TlSiF₅ (C2/c, No. 15)
functional: ML-DFT-r2SCAN
electron Frohlich coupling: 7

InAuSr₂O₄ (P4/mmm, No. 123)
functional: ML-DFT-r2SCAN
electron Frohlich coupling: 1.9

Er3CsSnS7 (P63)
functional: ML-DFT-r2SCAN
electron Frohlich coupling: 2.2

Ca₇H₁₂Br₂ (P6̄, No. 174)
functional: ML-DFT-r2SCAN
electron Frohlich coupling: 3.7

SrO2 (P63mc)
functional: ML-r2SCAN+U+rVV10 and r2SCAN+U
electron Frohlich coupling: 3.5

DyGeBS₄ (P2₁, No. 4)
functional: ML-r2SCAN+rVV10 and r2SCAN
electron Frohlich coupling: 1.5

CdC₅ONAg₅Cl₂ (C2/c, No. 15)
functional: ML-r2SCAN+rVV10 and r2SCAN
electron Frohlich coupling: 2.5

SnBeN₂ (Pna2₁, No. 33)
functional: ML-DFT-r2SCAN
electron Frohlich coupling: 0.5

GaLuAg₂O₄ (P3̄m1, No. 164)
functional: ML-DFT-r2SCAN
electron Frohlich coupling: 1.0

K₂CdSbO₄H (P1̄, No. 2)
functional: ML-r2SCAN+rVV10 and r2SCAN
electron Frohlich coupling: 2.9

anticotunnite Li₂S
functional: ML-r2SCAN+rVV10 and r2SCAN
electron Frohlich coupling: 2.3

BeHg2F6 (P21/c)
functional: ML-DFT-r2SCAN
electron Frohlich coupling: 4

TeSeF₂ (P2₁, No. 4)
functional: ML-r2SCAN+rVV10 and r2SCAN
electron Frohlich coupling: 3.0

Zn₂Gd₂O₅ (P2/m, No. 10)
functional: ML-DFT-r2SCAN
electron Frohlich coupling: 1.8

Sn₂RaO₆ (Pbam, No. 55)
functional: ML-DFT-r2SCAN
electron Frohlich coupling: 2.1

Ag₂VNaS₂O₂ (P1, No. 1)
functional: ML-DFT-r2SCAN
electron Frohlich coupling: 3.6